# Surrogate-model predictions (not simulated directly)

ML-r²SCAN+rVV10 gives melt-quenched amorphous Sr<sub>30</sub>Te<sub>42</sub>S<sub>28</sub> (remark: a learned potential made the glass) a formation energy per atom (E_form) of -0.91 eV/atom.
ML-r²SCAN+rVV10 predicts that amorphous Si47Cu29Mg24 oxynitride with 47% N (remark: a learned potential made the glass) has a formation energy per atom (E_form) of -1.76 eV/atom.
ML-r²SCAN+rVV10 predicts that amorphous Sn–Al–Zr–Ga–O (21.8 at.% Sn, 7.7 at.% Al, 2.8 at.% Zr, 2.8 at.% Ga and 64.9 at.% O) (remark: a learned potential made the glass) has a formation energy per atom (E_form) of -2.19 eV/atom.
ML-r²SCAN+rVV10 gives amorphous Si86H6C8 at 2.114 g/cm³ (remark: a learned potential made the glass) a formation energy per atom (E_form) of 0.30 eV/atom.
ML-r²SCAN+rVV10 gives amorphous Ta–W–Te–O (14.5 at.% Ta, 8.9 at.% W, 4.5 at.% Te and 72.1 at.% O) (remark: a learned potential made the glass) a formation energy per atom (E_form) of -2.49 eV/atom.
ML-r²SCAN+rVV10 predicts that amorphous BCN:H (31 at.% B, 6 at.% C, 39 at.% N and 24 at.% H, ρ = 1.986 g/cm³) (remark: a learned potential made the glass) has a formation energy per atom (E_form) of -0.70 eV/atom.
ML-r²SCAN+rVV10 gives amorphous Si–Ti–Mg–O–N (25.2 at.% Si, 12.6 at.% Ti, 4.2 at.% Mg, 14.5 at.% O and 43.5 at.% N) (remark: a learned potential made the glass) a formation energy per atom (E_form) of -1.67 eV/atom.
ML-r2SCAN predicts that amorphous FeCoB (atomic ratio Fe:Co:B = 75:15:10) (remark: a learned potential made the glass) has a formation energy per atom (E_form) of 0.07 eV/atom.
ML-r²SCAN+rVV10 gives amorphous Zn–Hf–O (20.5 at.% Zn, 19.7 at.% Hf and 59.8 at.% O) (remark: a learned potential made the glass) a formation energy per atom (E_form) of -2.81 eV/atom.
ML-r²SCAN+rVV10 gives amorphous Zr–Mg–O (29.8 at.% Zr, 5.3 at.% Mg and 64.9 at.% O) (remark: a learned potential made the glass) a formation energy per atom (E_form) of -3.58 eV/atom.
ML-r²SCAN+rVV10 predicts that amorphous Sr61Te39 oxide (remark: a learned potential made the glass) has a formation energy per atom (E_form) of -2.31 eV/atom.
ML-r²SCAN+rVV10 predicts that amorphous H31Ti41C18N10 at 1.856 g/cm³ (remark: a learned potential made the glass) has a formation energy per atom (E_form) of -0.69 eV/atom.
ML-r²SCAN+rVV10 predicts that amorphous Pb63B37 oxide (remark: a learned potential made the glass) has a formation energy per atom (E_form) of -1.81 eV/atom.
ML-r²SCAN+rVV10 predicts that amorphous Bi–Sr–O (22.6 at.% Bi, 21.7 at.% Sr and 55.7 at.% O) (remark: a learned potential made the glass) has a formation energy per atom (E_form) of -2.04 eV/atom.
ML-r²SCAN+rVV10 predicts that amorphous Al–Na–O (31.8 at.% Al, 13.6 at.% Na and 54.5 at.% O) (remark: a learned potential made the glass) has a formation energy per atom (E_form) of -2.99 eV/atom.
ML-r²SCAN+rVV10 gives amorphous Sc–P–Zr–O (13 at.% Sc, 12.7 at.% P, 7.7 at.% Zr and 66.6 at.% O) (remark: a learned potential made the glass) a formation energy per atom (E_form) of -3.25 eV/atom.
ML-r²SCAN+rVV10 gives amorphous YBCH (atomic ratio Y:B:C:H = 18:16:51:15, ρ = 1.778 g/cm³) (remark: a learned potential made the glass) a formation energy per atom (E_form) of -0.20 eV/atom.
ML-r²SCAN+rVV10 gives amorphous Si–Ti–Zr–O (27.3 at.% Si, 4 at.% Ti, 2 at.% Zr and 66.7 at.% O) (remark: a learned potential made the glass) a formation energy per atom (E_form) of -3.04 eV/atom.
ML-r2SCAN predicts that amorphous FeZrB (atomic ratio Fe:Zr:B = 82:7:11) (remark: a learned potential made the glass) has a formation energy per atom (E_form) of 0.06 eV/atom.
ML-r²SCAN+rVV10 gives amorphous B4C (ρ = 2.005 g/cm³) (remark: a learned potential made the glass) a formation energy per atom (E_form) of 0.34 eV/atom.
ML-r²SCAN+rVV10 predicts that amorphous GeAsSe (atomic ratio Ge:As:Se = 30:32:38) (remark: a learned potential made the glass) has a formation energy per atom (E_form) of -0.05 eV/atom.
ML-r²SCAN+rVV10 gives amorphous In–Na–O (36.4 at.% In, 5.9 at.% Na and 57.6 at.% O) (remark: a learned potential made the glass) a formation energy per atom (E_form) of -1.78 eV/atom.
ML-r²SCAN+rVV10 predicts that amorphous Si–Hf–Te–O (17.3 at.% Si, 9 at.% Hf, 7 at.% Te and 66.7 at.% O) (remark: a learned potential made the glass) has a formation energy per atom (E_form) of -2.76 eV/atom.
ML-r²SCAN+rVV10 gives amorphous Al–La–W–O–N (22.9 at.% Al, 11.3 at.% La, 4.7 at.% W, 53.2 at.% O and 8 at.% N) (remark: a learned potential made the glass) a formation energy per atom (E_form) of -3.01 eV/atom.